Estimated by a model fitted to DFT

{"compound": "wurtzite GaN", "system": "Na on Ga's site next to interstitial O", "method": "surrogate HSE06", "remark": "shallow levels aren't counted", "thermodynamic charge transition level (-1/-2) from the valence band [eV]": 1.84}
{"compound": "HfZrO4", "space_group": "Pc", "system": "missing hafnium atom beside lanthanum replacing a zirconium atom, an ordered alloy", "method": "estimated HSE06", "remark": "shallow levels aren't counted", "transition level above valence band (-2/-3) [eV]": 1.96}
{"compound": "β-Ga2O3", "system": "complex of substitutional magnesium on the gallium sublattice and tungsten at a gallium site", "method": "surrogate HSE06", "remark": "shallow levels aren't counted", "location of ε(+2/+1) above the valence band edge [eV]": 2.19}
{"compound": "h-BN", "space_group": "P63/mmc, no. 194", "system": "Na-on-B substitution adjacent to a vanadium interstitial", "method": "ML-predicted HSE06", "remark": "shallow levels aren't counted", "(2+/+) defect level above the top of the valence band [eV]": 0.26}
{"compound": "zinc-blende GaSb", "system": "complex of a vacant Ga site and an extra, interstitial Mn atom", "method": "surrogate HSE06", "remark": "shallow levels aren't counted", "location of ε(0/-1) above the valence band edge [eV]": 0.17}
{"compound": "hexagonal La2O3", "system": "Cd_La-P_O complex", "method": "ML-estimated HSE06", "remark": "shallow levels aren't counted", "ε(-1/-2) referenced to the valence band edge [eV]": 2.93}
{"compound": "monoclinic HfO2", "system": "La on Hf's site next to interstitial Ni", "method": "ML-HSE06", "remark": "shallow levels aren't counted", "E(+1/0) − E_VBM [eV]": 2.5}
{"compound": "4H-SiC", "system": "nearest-neighbor pair of Se replacing a Si atom and an As_Si substitution", "method": "surrogate HSE06", "remark": "shallow levels aren't counted", "thermodynamic +2/+1 level above the valence band [eV]": 1.63}
{"compound": "crystalline InGaZnO4, with Ga and Zn ordered in rows", "system": "Li_Zn-Re_In pair", "method": "ML-predicted HSE06", "remark": "shallow levels aren't counted", "+2/+1 charge-state transition energy above the VBM [eV]": 2.07}
{"compound": "fluorite CaF2", "system": "titanium replacing a calcium atom next to a nickel interstitial", "method": "estimated HSE06", "remark": "shallow levels aren't counted", "+2/+1 charge-state transition energy above the VBM [eV]": 4.7}
{"compound": "α-Al2O3", "system": "selenium atom occupying an oxygen site beside germanium at an aluminum site", "method": "ML-HSE06", "remark": "shallow levels aren't counted", "energy of the +3/+2 transition above the valence band top [eV]": 0.81}
{"compound": "α-SnO", "system": "S_O substitution next to an extra, interstitial N atom", "method": "ML-estimated HSE06", "remark": "shallow levels aren't counted", "ε(+1/-1) above the valence band maximum [eV]": 0.37}